compound & symmetry & system & theory & remark & result \\
\hline
Al8Sc21Lu3N32 & C2, monoclinic & - & ML-r2SCAN & - & electron effective mass 0.5 m_e \\
a-HfSiON (23.6 at.% Hf, 12.1 at.% Si, 50.2 at.% O and 14.1 at.% N) & - & - & ML-r²SCAN+rVV10 & a learned potential made the glass & material density 7.4 g/cm^3 \\
CaHo2Ge2 & P4/mbm, tetragonal & - & ML-r2SCAN & - & elastic shear modulus 52 GPa \\
Cu9Zr5HfO15 & P2/c, monoclinic & - & ML-r2SCAN & - & Drude plasma energy ħΩ_p 1.7 eV \\
SnTiCa2Si2O10 & P-1, triclinic & Al_{Ti} & ML-r²SCAN with HSE06 band edges & further charges may be stable & acceptor ionization energy (-/0) 1.6 eV \\
a-GeSiON (28 at.% Ge, 9.8 at.% Si, 35.5 at.% O and 26.7 at.% N) & - & - & ML-r²SCAN+rVV10 & a learned potential made the glass & formation energy -1.3 eV per atom \\
MnSnP & P-62m, hexagonal & Mn/Sn site exchange, charge: 0 & ML-r2SCAN & - & antisite pair formation energy (nearby sites) 1.4 eV \\
NiSi(001) [Pnma]/LaInO3(001) [Pnma] contact, fit 2 & - & - & ML-r²SCAN+rVV10 with HSE06 band edges & this method failed a lab check & Schottky barrier height for electrons 1.1 eV \\
C4H3BrN2O & P21/c, monoclinic & - & ML-HSE06 & - & predicted energy gap 3.8 eV \\
NiI2 in bilayer form & - & - & ML-r²SCAN+rVV10 & this method failed a lab check & interfacial work of separation 0.23 J/m2 \\
ordered MgTe0.875S0.125 & F-43m, cubic & - & ML-r2SCAN & - & electron effective mass 0.24 m_e \\
Al0.875Ga0.125Sb/In0.75Al0.25As0.4375Sb0.5625 on GaAs(001) & - & - & ML-HSE06 + SOC & this method failed a lab check & band offset CBM(In0.75Al0.25As0.4375Sb0.5625) − CBM(Al0.875Ga0.125Sb) -0.2 eV \\
cobalt containing dissolved calcium at 850 kelvin & - & - & ML-r2SCAN & - & free energy of grain boundary segregation -1.5 eV \\
a-S-Ge-As-Se (36 at.% Ge, 13 at.% As and 7 at.% Se, balance S) & - & - & ML-r2SCAN & a learned potential made the glass & dielectric constant κ (static) 12 \\
Ni2TlO4 & Fd-3m, cubic & - & ML-GW (G0W0 from HSE06) & - & predicted energy gap 0.3 eV \\
FeLaF6 & Fm-3m, cubic & - & ML-r²SCAN+U & - & elastic shear modulus 28 GPa \\
In0.125Al0.875As0.5Sb0.5/In0.9375Ga0.0625P heterostructure grown on InP(001) & - & - & ML-HSE06 + SOC & this method failed a lab check & band offset VBM(In0.125Al0.875As0.5Sb0.5) − VBM(In0.9375Ga0.0625P) 0.5 eV \\
ordered ZnSe0.5S0.5 & I-42d, tetragonal & (102) face & ML-r2SCAN & - & ionization potential (IP) 6.1 eV \\
Li on GaSb(001) & - & - & ML-r2SCAN & - & interfacial energy γ -2.6 J/m2 \\
AlMgF5 & C2221, orthorhombic & - & ML-r2SCAN & - & static εr 5.2 \\
Ta2Mn3P24Pd & P31m, trigonal & - & ML-HSE06 & - & predicted energy gap 0.0 eV \\
AgAu(CN)4 & P2/c & - & ML-evGW0 & - & predicted energy gap 5.6 eV \\
crystalline Mo3NbN4 on a-ZrO2, with 4.5 O/nm² at the interface & - & - & ML-r2SCAN & a learned potential made the glass & W_sep (unrelaxed) 4.1 J/m2 \\
Fm-3m LaMg3(100) on R-3m Sb2Te2Se(0001) & - & - & ML-r²SCAN+rVV10 with HSE06 band edges & this method failed a lab check & Schottky barrier height for electrons -0.2 eV \\